Output of a DFT surrogate

Q: What does ML-DFT-r2SCAN give for the (10-1) surface of BaS2 in C2/m (from the bulk band edges)?
A: The ionization energy is 4.7 eV.

Q: What does ML-DFT-HSE06 give for a (102) slab of Ag₂MnGeTe₄ in I4̄2m, No. 121 (from the bulk band edges)?
A: The ionization energy is 5.7 eV.

Q: What does ML-DFT-HSE06 give for a (109) slab of KSrAsO₄·8H₂O in I4₁md, No. 109 (from the bulk band edges)?
A: The ionization energy is 7.5 eV.

Q: What does ML-r²SCAN+U give for the (0001) surface of CdSiF6 in P32 (from the bulk band edges)?
A: The ionization energy is 10.6 eV.